Machine-learning estimates for known or invented materials:

Q: What does ML-r2SCAN give for Sc5Mn6Bi5Pt4 (R3m)?
A: The reflectance at a wavelength of 550 nm is 46.5 %.

Q: What does ML-r2SCAN give for HfVPt6 (#187)?
A: The reflectance at a wavelength of 550 nm is 57.5 %.

Task: estimate the ML-r2SCAN result for La2Co7P4 (Pmn21).
Answer: reflectance at a wavelength of 550 nm 51.5 %

Task: estimate the ML-r2SCAN result for Hf2Pt9V (#123).
Answer: reflectance at a wavelength of 550 nm 57.8 %

Task: estimate the ML-r2SCAN+rVV10 result for SrBi (#166).
Answer: reflectance at a wavelength of 550 nm 37.6 %

Q: What does ML-r2SCAN+rVV10 give for La3Y3Ti2Ni6Te18 (#11)?
A: The reflectance at a wavelength of 550 nm is 38.9 %.

Q: What does ML-r2SCAN give for Ba3Sr3P8Pd8 (#115)?
A: The reflectance at a wavelength of 550 nm is 35.5 %.

Q: What does ML-r2SCAN give for NiIr3 (Pm-3m)?
A: The reflectance at a wavelength of 550 nm is 77.4 %.

Task: estimate the ML-r2SCAN result for PdSi4P4 (#1).
Answer: reflectance at a wavelength of 550 nm 43.1 %

Q: What does ML-r2SCAN give for ZnCo2CuRh2C4 (#2)?
A: The reflectance at a wavelength of 550 nm is 48.0 %.

Task: estimate the ML-r2SCAN+rVV10 result for La2MoTe (R-3m).
Answer: reflectance at a wavelength of 550 nm 44.3 %

Q: What does ML-r2SCAN give for BaSrAl (#107)?
A: The reflectance at a wavelength of 550 nm is 52.9 %.